Properties predicted by machine learning for real and hypothetical materials (not first-principles results):

We ran ML-r²SCAN+rVV10 with HSE06 band edges on a substitutional P impurity at the S site in ordered SiSe₁.₅S₀.₅ (#8) (at the chemical potential limit most favorable to the defect) (remark: further charges may be stable) and found that its formation energy with Fermi level in mid gap is 1.22 eV.
When In₄SnH₄S₁₀ (#2) is calculated with ML-HSEsol (remark: without LO-TO splitting), the top optical phonon is 2352 cm⁻¹.
We ran ML-r²SCAN+rVV10 on a-Ta-Bi-Ti-O (cation ratio Ta:Bi:Ti = 44:43:13) (remark: a learned potential made the glass) and found that its density is 7.89 g/cm³.
When the Si(110)–PdSn₃ interface, with interfacial Ti is calculated with ML-r²SCAN, the interface energy is 0.51 J/m².
We ran ML-r²SCAN with hybrid band edges on amorphous Si0.6In0.4O1.8 on InAs (remark: a learned potential made the glass; this method failed a lab check) and found that its electron barrier is 2.26 eV.
We ran ML-r²SCAN+rVV10 on Pt(001) deposited on Mo₂N(001) (remark: this method failed a lab check) and found that its work of separation is 4.17 J/m².
When the Mo₃La/a-SiO₂ interface is calculated with ML-r²SCAN (remark: a learned potential made the glass), the unrelaxed work of separation is 2.01 J/m².
When bilayer CdC2Se2O6F6 is calculated with ML-r²SCAN+rVV10 (remark: this method failed a lab check), the work of separation is 0.187 J/m².
When Mn in the Co matrix (T = 750 K) is calculated with ML-r²SCAN, the free energy of segregation to grain boundaries is -0.25 eV.
When BiAlTeCl₄ (#82) is calculated with ML-r²SCAN, the energy of formation is -1.28 eV per atom.
When a GaP(110)/InGaAs₂(100) [zincblende (110)] heterostructure is calculated with ML-r²SCAN+rVV10 with HSE06 band edges, the valence offset (film less substrate) is -0.51 eV.
When a (110)-oriented surface of Os₃Al (#223) is calculated with ML-GGA-PBEsol, the surface energy is 2.72 J/m².
When iron-cobalt-zirconium-boron metallic glass (38 at.% Fe, 27 at.% Co, 18 at.% Zr and 17 at.% B) is calculated with ML-r²SCAN (remark: a learned potential made the glass), the density is 7.45 g/cm³.
When the crystalline Pt₃Ti/a-HfSiO₄ interface, interfacial oxygen 2 nm⁻² is calculated with ML-r²SCAN (remark: a learned potential made the glass), the unrelaxed work of separation is 2.06 J/m².
When LiMg₆InO₈ (#7) is calculated with ML-HSE, the predicted band gap is 4.77 eV.
We ran ML-r²SCAN on Cu₂HgSnTe₃N (#8) and found that its predicted band gap is 0.00 eV.
When Cr₃ScCN (#5) is calculated with ML-r²SCAN, the energy of formation is -0.50 eV per atom.
When a (201)-oriented surface of MgCaO₂ (#10) is calculated with ML-r²SCAN, the ionization potential is 4.52 eV.
When a (112̄0)-oriented surface of Ce₂YZn₂Hg₄ (#194) is calculated with ML-r²SCAN, the work function is 3.72 eV.
We ran ML-r²SCAN+rVV10 on C3H8NO6PCa (P21/c) and found that its hole mass is 11.8 m_e.
We ran ML-r²SCAN on a (100)-oriented surface of Sc₄AlP₅ (#87) and found that its surface energy is 0.84 J/m².
We ran ML-r²SCAN0 on Y₇H₂O₇F₅ (#2) and found that its predicted band gap is 6.53 eV.
When Y9Sn10As4Pt3 (P1) is calculated with ML-PBEsol + spin-orbit coupling, the resistivity at 300 K is 59 μΩ cm.
When a (801̄)-oriented surface of Ti₈VGe₂ (#12) is calculated with ML-r²SCAN, the work function is 3.88 eV.
We ran ML-r²SCAN+U on Tl₂Ni₃F₈ (#166) and found that its energy of formation is -2.15 eV per atom.
When a (213)-oriented surface of Fe₂C (#58) is calculated with ML-r²SCAN, the adsorption energy of H by r2SCAN is -0.34 eV.
When a substitutional Br impurity at the S site in ZrS₃ (#11) is calculated with ML-DD-RSH-CAM (remark: further charges may be stable), the transition level above valence band (+1/0) is 2.13 eV.
We ran ML-HSE on Li₁₆Ta₂ON₈ (#2) and found that its predicted band gap is 4.38 eV.
When NaZn3GaSe5 (P-1) (at 300 K) is calculated with ML-r²SCAN+rVV10, the isotopically pure lattice thermal conductivity is 2.29 W/(m K).
When YBi₁₅O₂₄ (#6) is calculated with ML-HSE, the predicted band gap is 2.63 eV.
We ran ML-r²SCAN on Ca₃AlHO₄ (#140) and found that its electronic permittivity is 3.48.
We ran ML-HSE06 + spin-orbit coupling on In0.5625Ga0.4375P/AlAs0.75Sb0.25 on In0.125Al0.875As(001) (remark: this method failed a lab check) and found that its electron barrier from the first layer into the second is 0.11 eV.